Task: estimate the ML-r2SCAN result for Sc2NbCrC3 [R-3m].
Answer: average sound velocity 5.03 km/s

Task: estimate the ML-r2SCAN+rVV10 result for C9H13BrNO2P [P-1].
Answer: average sound velocity 1.94 km/s

Q: What does ML-r2SCAN give for U2ZrS5 [Pnma]?
A: The average sound velocity is 2.71 km/s.

Task: estimate the ML-r2SCAN result for Be2CoCu3Ge4 [P-4m2].
Answer: average sound velocity 2.92 km/s

Task: estimate the ML-r2SCAN result for CsC4O3N2H4Br [P-1].
Answer: average sound velocity 1.78 km/s

Q: What does ML-r2SCAN give for NiNaZn4 [C2/m]?
A: The average sound velocity is 2.35 km/s.

Task: estimate the ML-r2SCAN result for YRhGa3 [Pm-3m].
Answer: average sound velocity 3.09 km/s

Task: estimate the ML-r2SCAN+U+rVV10 result for Se5H6N2NiO6 [P-1].
Answer: average sound velocity 2.15 km/s

Task: estimate the ML-r2SCAN result for Y2TaIr9 [P4/mmm].
Answer: average sound velocity 2.94 km/s

Task: estimate the ML-r2SCAN result for LaPdGa2 [Cmcm].
Answer: average sound velocity 2.26 km/s

Q: What does ML-r2SCAN give for LiMgSc4Sn6C12 [C2/m]?
A: The average sound velocity is 3.84 km/s.

Q: What does ML-r2SCAN give for RuP [P-3m1]?
A: The average sound velocity is 3.86 km/s.